# Learned estimates of DFT results for real and hypothetical materials (not first-principles results)

Task: estimate the ML-DFT-r2SCAN result for a neutral S monovacancy (V_S) in Hf2CS (P63/mmc) (at the S-rich extreme).
Answer: defect formation enthalpy ΔHf 4.5 eV

Task: estimate the ML-DFT-HSE06 result for Ra2CoTeO6 (P21/c).
Answer: electronic dielectric constant 4.0

Q: What does ML-HSE06 + spin-orbit coupling give for the magnesium sulfide/aluminum phosphide heterojunction on GaAs(001) (remark: this method failed a lab check)?
A: The valence band offset of MgS with respect to AlP is -1.8 eV.

Task: estimate the ML-r2SCAN+rVV10 result for glassy SiS (atomic ratio Si:S = 62:38) (remark: a learned potential made the glass).
Answer: Young modulus 47 GPa

Task: estimate the ML-HSE06 + spin-orbit coupling result for In0.125Ga0.875As/In0.75Ga0.25P on In0.125Ga0.875As(001) (remark: this method failed a lab check).
Answer: valence band offset of In0.125Ga0.875As with respect to In0.75Ga0.25P 0.4 eV

Q: What does ML-DFT-r2SCAN give for the (001) surface of thallium scandium telluride Tl2Sc3Te6 (C2/m)?
A: The E_vac − EF is 3.9 eV.

Q: What does ML-r2SCAN+rVV10 with HSE06 band edges give for hafnium nitride (100)/single-layer WSi2N4 (remark: this method failed a lab check)?
A: The φBn is 0.0 eV.

Q: What does ML-DFT-r2SCAN give for SiRe2O6 (P-31m) (temperature: 300)?
A: The average LTC at room temperature excluding isotope scattering, from r2SCAN Boltzmann transport calculations is 53 W/(m K).

Q: What does ML-DFT-HSE06 give for ZnSnSiO5 (Pnnm)?
A: The electronic dielectric constant is 3.0.

Q: What does an ML model of a dielectric-dependent hybrid + spin-orbit coupling give for the β-(In0.25Ga0.75)2O3/β-(Al0.75Ga0.25)2O3 heterojunction on β-In0.25Ga1.75O3(010) (remark: this method failed a lab check)?
A: The conduction band offset of β-Al1.5Ga0.5O3 with respect to β-In0.5Ga1.5O3 is 1.8 eV.

Q: What does ML-DFT-r2SCAN give for the Al_Rh + Rh_Al antisite pair in intermetallic RhAl (P21/m) (charge: 0)?
A: The antisite pair formation energy (nearby sites) is 3.1 eV.

Q: What does ML-DFT-r2SCAN give for amorphous Au40Ge22In19Zn19 oxide (remark: a learned potential made the glass)?
A: The static k value is 14.

Q: What does an ML model of the study of adsorption in HSE06+D4 (starting from r2SCAN+rVV10's structures) give for intermetallic Ba6IrPt2(221) surface (Pnnm)?
A: The HSE06+D4 adsorption energy of oxygen is -1.6 eV.

Task: estimate the ML-r2SCAN+rVV10 result for glassy Y–Al–Si–O (17.8 at.% Y, 14.3 at.% Al, 6.6 at.% Si and 61.3 at.% O) (remark: a learned potential made the glass).
Answer: Young modulus 112 GPa

Task: estimate the ML-DFT-r2SCAN result for intermetallic TiRuZn6 (P4/mmm).
Answer: Drude plasma frequency 3.6 eV

Task: estimate the ML-DFT-r2SCAN result for the Ta3Sn/AlGaAs2 (001) interface.
Answer: interfacial energy per unit area (γ_int) 0.8 J m⁻²